Rough figures, taken from calculations and perturbed at random.

The migration barrier Em in the [0 0 1] direction for interstitial K diffusion in rutile titanium(IV) oxide (P4_2/mnm, q = +1), according to approximate r2SCAN, is 1.6 eV.
For reference, the approximate HSE06 3D migration barrier for vacancy-mediated Y diffusion on the B sublattice in zinc-blende boron monoarsenide (F-43m, q = -3) (remark: In r2SCAN the search met a form with two or more host atoms on other elements' sites, 1.8 eV under the path's top) is about 3.4 eV.
Modelling interstitial Ru diffusion in bulk 2H-molybdenum(IV) sulfide (P6_3/mmc, q = 0) (remark: At the highest saddle the closed shell isn't the lowest electronic state; If the spin changes on the way, to 2 unpaired electrons, the barrier in r2SCAN could be as low as 0.87 eV; If the spin changes on the way, to 2 unpaired electrons, the barrier in HSE06 could be as low as 0.78 eV) with approximate r2SCAN, one finds that the migration energy for two-dimensional diffusion in the (0 0 1) plane is 1.19 eV.
The entry for interstitial Ru diffusion in bixbyite indium sesquioxide (Ia-3, q = +2) (remark: At the highest saddle the closed shell isn't the lowest electronic state; If the spin changes on the way, to 2 unpaired electrons, the barrier in r2SCAN could be as low as 2.16 eV) records the approximate HSE06 3D migration barrier as 3.35 eV.
When interstitial Mg diffusion in polar orthorhombic hafnium dioxide (Pca2_1, q = +2) is treated with approximate r2SCAN, the migration barrier Em in the [0 0 1] direction is about 2.18 eV.
Entry for vacancy-mediated Be diffusion on the Ga sublattice in β-gallia (C2/m, q = -4) (remark: The guest and the vacancy have formal charges of one sign, so they may repel, and be kept together only by the definition): approximate r2SCAN migration barrier Em in the [0 0 1] direction = about 2.1 eV.
Estimated 3D migration barrier for vacancy-mediated Ga diffusion on the C sublattice in diamond-cubic carbon (Fd-3m, q = -2, unpaired electrons: 1) (remark: r2SCAN's barrier changed by -0.39 eV from the smaller supercell to the larger, so it may not be converged in the cell's size) (approximate r2SCAN): 7.9 eV.
Our approximate r2SCAN estimate of the 3D migration barrier for vacancy-mediated S diffusion on the O sublattice in bixbyite indium sesquioxide (Ia-3, q = +2) is about 2.29 eV.
Approximate r2SCAN puts the migration barrier Em in the [0 1 0] direction for interstitial Sn diffusion in θ-aluminium oxide (C2/m, q = 0) at 0.15 eV.
The approximate r2SCAN prediction for the migration energy for two-dimensional diffusion in the (0 0 1) plane of interstitial Cu diffusion in corundum aluminium oxide (R-3c, q = +1) is 1.6 eV.
System: interstitial P diffusion in wurtzite gallium mononitride (P6_3mc, q = -1) (remark: In r2SCAN a form with the displaced host atom further from the guest, or the host further rearranged, lies up to 0.5 eV below the lowest compact form); functional: approximate HSE06; migration energy for two-dimensional diffusion in the (0 0 1) plane: about 1.25 eV.
Our approximate HSE06 estimate of the migration barrier Em in the [0 1 0] direction for As migration by the interstitial mechanism in Ga2O3 (C2/m, β-phase, charge +3) is 1.01 eV.
At the approximate r2SCAN level, the 3D migration barrier for interstitial Pd diffusion in 3C-carborundum (F-43m, q = 0) is about 1.86 eV.
The approximate r2SCAN result for the migration barrier Em in the [1 0 0] direction of interstitial Al diffusion in ordered ferroelectric hafnium zirconate (Pc, q = +3) is 2.4 eV.
If you need the 3D migration barrier for interstitial N diffusion in rock-salt magnesium monoxide (Fm-3m, q = +1, unpaired electrons: 2), approximate HSE06 gives 2.91 eV.
For interstitial C diffusion in rhombohedral lanthanum aluminum oxide (R-3c, q = +4), approximate HSE06 gives the migration energy for two-dimensional diffusion in the (0 0 1) plane as 1.72 eV.
